ML-r2SCAN+rVV10 gives amorphous Ge0.32Sb0.32Se0.25In0.11 (remark: a learned potential made the glass) an E_form of 0.0 eV atom⁻¹.